Predictions of a model fitted to DFT for materials that may not exist (not first-principles results)

ML-r2SCAN with HSE06 band edges run on InLu5S9 (P-1, no. 2), Lu vacancy defect (VLu), at the chemical potential limit most favorable to the defect (remark: further charges may be stable) finished: formation energy (EF = Eg/2) = 2.19 eV
ML-r2SCAN+rVV10 with HSE06 band edges run on SiS2 (Ibam, no. 72), Al-for-Si substitution (AlSi), at the chemical potential limit most favorable to the defect (remark: further charges may be stable) finished: formation energy (EF = Eg/2) = 0.22 eV
an ML model of the study of a defect (r2SCAN+rVV10, against HSE06's band edges) run on InP (P6_3mc, no. 186), interstitial Li (Li_i) (remark: further charges may be stable) finished: ΔHf of the defect at EF = E_VBM + Eg/2 in its most favorable growth limit = 0.07 eV
an ML model of the study of a defect (r2SCAN, against HSE06's band edges) run on AlN (P6_3mc, no. 186), Mg-for-Al substitution (MgAl) (remark: further charges may be stable) finished: ΔHf of the defect at EF = E_VBM + Eg/2 in its most favorable growth limit = 0.47 eV
ML-r2SCAN+rVV10 with HSE06 band edges run on AlIn7P8 (F-43m, no. 216), Ge-for-P substitution (GeP), at the chemical potential limit most favorable to the defect (remark: further charges may be stable) finished: formation energy (EF = Eg/2) = 0.63 eV
an ML model of the study of a defect (r2SCAN+rVV10, against HSE06's band edges) run on AlInCu2Te4 (I-4, no. 82), Cd-for-In substitution (CdIn) (remark: further charges may be stable) finished: ΔHf of the defect at EF = E_VBM + Eg/2 in its most favorable growth limit = -0.17 eV
ML-r2SCAN+rVV10 with HSE06 band edges run on La2CuGaSe5 (Cmc21), Zr on La's site, in the growth that favours it most (remark: further charges may be stable) finished: formation energy (EF = Eg/2) = 1.18 eV
ML-r2SCAN with HSE06 band edges run on Al4Y2Sr6O15 (C2, no. 5), Ba-for-Y substitution (BaY), at the chemical potential limit most favorable to the defect (remark: further charges may be stable) finished: formation energy (EF = Eg/2) = 0.83 eV
ML-r2SCAN with HSE06 band edges run on BiInO3 (Pna21), Zn on In's site, in the growth that favours it most (remark: further charges may be stable) finished: formation energy (EF = Eg/2) = -0.14 eV
ML-r2SCAN+rVV10 with HSE06 band edges run on Be2TeSe (Cm, no. 8), Se vacancy defect (VSe), at the chemical potential limit most favorable to the defect (remark: further charges may be stable) finished: formation energy (EF = Eg/2) = 3.29 eV
ML-r2SCAN with HSE06 band edges run on TlO(OH) (Pmn21), interstitial H, in the growth that favours it most (remark: further charges may be stable) finished: formation energy (EF = Eg/2) = -0.26 eV
ML-r2SCAN+rVV10 with HSE06 band edges run on Zn7Be6Ba3Te12Se2S2 (P-1, no. 2), Al-for-Be substitution (AlBe), at the chemical potential limit most favorable to the defect (remark: further charges may be stable) finished: formation energy (EF = Eg/2) = 0.51 eV
ML-r2SCAN+rVV10 with HSE06 band edges run on ZnCd2Te2S (Cmc2_1, no. 36), Cd antisite on the Zn site (CdZn), at the chemical potential limit most favorable to the defect (remark: further charges may be stable) finished: formation energy (EF = Eg/2) = -0.02 eV
ML-r2SCAN with HSE06 band edges run on WBaTeO5F2 (P2_1/c, no. 14), Pt-for-Te substitution (PtTe), at the chemical potential limit most favorable to the defect (remark: further charges may be stable) finished: formation energy (EF = Eg/2) = 2.63 eV
ML-r2SCAN+rVV10 with HSE06 band edges run on GeSnTe2 (R3m, no. 160), F-for-Te substitution (FTe), at the chemical potential limit most favorable to the defect (remark: further charges may be stable) finished: formation energy (EF = Eg/2) = 1.25 eV
an ML model of the study of a defect (r2SCAN, against HSE06's band edges) run on LaAgS (Pnma, no. 62), interstitial Li (Li_i) (remark: further charges may be stable) finished: ΔHf of the defect at EF = E_VBM + Eg/2 in its most favorable growth limit = 1.14 eV
ML-r2SCAN with HSE06 band edges run on W2Mg3O9 (P2_1/m, no. 11), O vacancy defect (VO), at the chemical potential limit most favorable to the defect (remark: further charges may be stable) finished: formation energy (EF = Eg/2) = 2.11 eV
ML-r2SCAN+rVV10 with HSE06 band edges run on SnAg2BaSeS3 (P1, no. 1), Pm-for-Ba substitution (PmBa), at the chemical potential limit most favorable to the defect (remark: further charges may be stable) finished: formation energy (EF = Eg/2) = 1.47 eV
an ML model of the study of a defect (r2SCAN, against HSE06's band edges) run on Ir2SrO4 (P-1, no. 2), interstitial H (H_i) (remark: further charges may be stable) finished: ΔHf of the defect at EF = E_VBM + Eg/2 in its most favorable growth limit = 1.60 eV
ML-r2SCAN with HSE06 band edges run on AlScCO (P6_3mc, no. 186), interstitial H (H_i), at the chemical potential limit most favorable to the defect (remark: further charges may be stable) finished: formation energy (EF = Eg/2) = 1.30 eV
ML-r2SCAN with HSE06 band edges run on Sc2AgNaSe4 (R-3m, no. 166), Ag self-interstitial (Ag_i), at the chemical potential limit most favorable to the defect (remark: further charges may be stable) finished: formation energy (EF = Eg/2) = 0.98 eV
ML-r2SCAN+rVV10 with HSE06 band edges run on Pu2BiK3S6 (C2/m, no. 12), Bi vacancy defect (VBi), at the chemical potential limit most favorable to the defect (remark: further charges may be stable) finished: formation energy (EF = Eg/2) = 0.96 eV
ML-r2SCAN+rVV10 with HSE06 band edges run on InAgSe2 (I-42d, no. 122), Ag self-interstitial (Ag_i), at the chemical potential limit most favorable to the defect (remark: further charges may be stable) finished: formation energy (EF = Eg/2) = 0.58 eV
ML-r2SCAN with HSE06 band edges run on CaRa3S4 (Cmmm, no. 65), K-for-Ra substitution (KRa), at the chemical potential limit most favorable to the defect (remark: further charges may be stable) finished: formation energy (EF = Eg/2) = -0.40 eV
ML-r2SCAN with HSE06 band edges run on MgS (R3m, no. 160), O-for-S substitution (OS), at the chemical potential limit most favorable to the defect (remark: further charges may be stable) finished: formation energy (EF = Eg/2) = 1.02 eV
ML-r2SCAN+rVV10 with HSE06 band edges run on NbSeCl3 (P2/c, no. 13), Se vacancy defect (VSe), at the chemical potential limit most favorable to the defect (remark: further charges may be stable) finished: formation energy (EF = Eg/2) = 0.41 eV
ML-r2SCAN with HSE06 band edges run on Bi2(SeO3)3 (P21/c), Cl on O's site, in the growth that favours it most (remark: further charges may be stable) finished: formation energy (EF = Eg/2) = 1.41 eV
ML-r2SCAN with HSE06 band edges run on BaCaAs2O7 (P-1, no. 2), Ba vacancy defect (VBa), at the chemical potential limit most favorable to the defect (remark: further charges may be stable) finished: formation energy (EF = Eg/2) = 1.64 eV
ML-r2SCAN with HSE06 band edges run on CaGa2S4 (Fddd), La on Ca's site, in the growth that favours it most (remark: further charges may be stable) finished: formation energy (EF = Eg/2) = -0.11 eV
an ML model of the study of a defect (r2SCAN, against HSE06's band edges) run on ZrSi2O6 (C2/c, no. 15), interstitial H (H_i) (remark: further charges may be stable) finished: ΔHf of the defect at EF = E_VBM + Eg/2 in its most favorable growth limit = 0.94 eV
ML-r2SCAN with HSE06 band edges run on BaO3 (P-42_1m, no. 113), N-for-O substitution (NO), at the chemical potential limit most favorable to the defect (remark: further charges may be stable) finished: formation energy (EF = Eg/2) = 2.46 eV
an ML model of the study of a defect (r2SCAN, against HSE06's band edges) run on MoPbMgO6 (P-31c, no. 163), O vacancy defect (VO) (remark: further charges may be stable) finished: ΔHf of the defect at EF = E_VBM + Eg/2 in its most favorable growth limit = 0.12 eV